In addition, the ML-estimated bulk modulus B of FeGe2HO6 is 52 GPa.